Values estimated by a neural network for possibly hypothetical materials (not calculations):

Q: What does ML-r2SCAN, quasi-harmonic to first order give for Cr2CuIr3W2 intermetallic [Pmn21, #31]?
A: The mean linear thermal expansion coefficient at 300 K from r2SCAN is 7 10⁻⁶/K.

Task: estimate the ML-DFT (r2SCAN) result for Ge2SiS3 [Cc, #9].
Answer: orientation-averaged linear expansion coefficient α(300 K) 12 10⁻⁶/K

Task: estimate the ML-r2SCAN, quasi-harmonic to first order result for Gd3Al2Bi10O23 [P-42m].
Answer: mean linear thermal expansion coefficient at 300 K from r2SCAN 9 10⁻⁶/K

Task: estimate the ML-r2SCAN, quasi-harmonic to first order result for Au2SiO3 [C2/c, #15].
Answer: mean linear thermal expansion coefficient at 300 K from r2SCAN 8 10⁻⁶/K

Task: estimate the ML-r2SCAN, quasi-harmonic to first order result for Sc8Ga2Ag4Os3Rh3 [Fm-3m, #225].
Answer: mean linear thermal expansion coefficient at 300 K from r2SCAN 11 10⁻⁶/K

Q: What does ML-DFT (r2SCAN) give for Ca2Zn3B6Ru3O20 [P-1, #2]?
A: The orientation-averaged linear expansion coefficient α(300 K) is 6 10⁻⁶/K.

Task: estimate the ML-DFT (r2SCAN) result for Sc6Ta3Co2Si6Pt [I4/mmm, #139].
Answer: orientation-averaged linear expansion coefficient α(300 K) 8 10⁻⁶/K

Q: What does ML-r2SCAN, quasi-harmonic to first order give for Ta2BN [P-6m2]?
A: The mean linear thermal expansion coefficient at 300 K from r2SCAN is 5 10⁻⁶/K.

Q: What does ML-r2SCAN+rVV10 give for NbSb2 [P63/mmc]?
A: The orientation-averaged linear expansion coefficient α(300 K) is 8 10⁻⁶/K.

Q: What does ML-r2SCAN, quasi-harmonic to first order give for CsYSc4Zr2N8 [R-3m]?
A: The mean linear thermal expansion coefficient at 300 K from r2SCAN is 10 10⁻⁶/K.

Task: estimate the ML-r2SCAN, quasi-harmonic to first order result for Mg2Ni4SnIn intermetallic [P1, #1].
Answer: mean linear thermal expansion coefficient at 300 K from r2SCAN 15 10⁻⁶/K

Task: estimate the ML-r2SCAN, quasi-harmonic to first order result for MnFeZn intermetallic [Cmcm, #63].
Answer: mean linear thermal expansion coefficient at 300 K from r2SCAN 16 10⁻⁶/K

Q: What does ML-r2SCAN, quasi-harmonic to first order give for Cd2GeO4 [Pnma, #62]?
A: The mean linear thermal expansion coefficient at 300 K from r2SCAN is 8 10⁻⁶/K.

Q: What does ML-r2SCAN, quasi-harmonic to first order give for NaBa3Nd3Si6O20 [Ama2, #40]?
A: The mean linear thermal expansion coefficient at 300 K from r2SCAN is 8 10⁻⁶/K.

Q: What does ML-r2SCAN, quasi-harmonic to first order give for Ni3InGeSi [P-6m2, #187]?
A: The mean linear thermal expansion coefficient at 300 K from r2SCAN is 12 10⁻⁶/K.

Task: estimate the ML-r2SCAN+rVV10 result for ScTiB4 [P6/mmm].
Answer: orientation-averaged linear expansion coefficient α(300 K) 6 10⁻⁶/K

Q: What does ML-r2SCAN, quasi-harmonic to first order give for the strontium rhodium palladium silicide SrRhPdSi2 [I-4m2, #119]?
A: The mean linear thermal expansion coefficient at 300 K from r2SCAN is 12 10⁻⁶/K.

Task: estimate the ML-r2SCAN, quasi-harmonic to first order result for Ru3Mn intermetallic [Fm-3m, #225].
Answer: mean linear thermal expansion coefficient at 300 K from r2SCAN 9 10⁻⁶/K

Q: What does ML-DFT (r2SCAN) give for CuZn2Ga intermetallic [Fm-3m, #225]?
A: The orientation-averaged linear expansion coefficient α(300 K) is 25 10⁻⁶/K.

Q: What does ML-r2SCAN, quasi-harmonic to first order give for the calcium cobalt oxide CaCo2O4 [P2/m, #10]?
A: The mean linear thermal expansion coefficient at 300 K from r2SCAN is 7 10⁻⁶/K.

Q: What does ML-r2SCAN, quasi-harmonic to first order give for Co4Zn9 intermetallic [I-43m, #217]?
A: The mean linear thermal expansion coefficient at 300 K from r2SCAN is 16 10⁻⁶/K.

Q: What does ML-DFT (r2SCAN) give for the barium niobium nitride Ba2NbN3 [C2/c, #15]?
A: The orientation-averaged linear expansion coefficient α(300 K) is 11 10⁻⁶/K.

Q: What does ML-DFT (r2SCAN) give for the barium silicide Ba5Si3 [I4/mcm, #140]?
A: The orientation-averaged linear expansion coefficient α(300 K) is 17 10⁻⁶/K.

Q: What does ML-r2SCAN, quasi-harmonic to first order give for LaAg4Ir2 intermetallic [P4/mnc, #128]?
A: The mean linear thermal expansion coefficient at 300 K from r2SCAN is 13 10⁻⁶/K.

Q: What does ML-r2SCAN, quasi-harmonic to first order give for Y2Ti7 [C2/m]?
A: The mean linear thermal expansion coefficient at 300 K from r2SCAN is 9 10⁻⁶/K.

Task: estimate the ML-DFT (r2SCAN) result for PdPtAl intermetallic [P63/mmc, #194].
Answer: orientation-averaged linear expansion coefficient α(300 K) 11 10⁻⁶/K

Task: estimate the ML-r2SCAN, quasi-harmonic to first order result for Y3ZnC3N [Cmcm].
Answer: mean linear thermal expansion coefficient at 300 K from r2SCAN 9 10⁻⁶/K

Task: estimate the ML-r2SCAN+rVV10, quasi-harmonic to first order result for Li3Y6Te3Se7 [R-3m, #166].
Answer: mean linear thermal expansion coefficient at 300 K from r2SCAN 14 10⁻⁶/K

Task: estimate the ML-r2SCAN, quasi-harmonic to first order result for Ca4Ti2CuSi7Ni6 [I4/mmm, #139].
Answer: mean linear thermal expansion coefficient at 300 K from r2SCAN 12 10⁻⁶/K

Q: What does ML-r2SCAN, quasi-harmonic to first order give for Na2LiAg3Se3 [Cc]?
A: The mean linear thermal expansion coefficient at 300 K from r2SCAN is 24 10⁻⁶/K.

Task: estimate the ML-DFT (r2SCAN) result for Sr2SiO4 [Cc, #9].
Answer: orientation-averaged linear expansion coefficient α(300 K) 11 10⁻⁶/K

Task: estimate the ML-r2SCAN, quasi-harmonic to first order result for PdCuP [P212121].
Answer: mean linear thermal expansion coefficient at 300 K from r2SCAN 13 10⁻⁶/K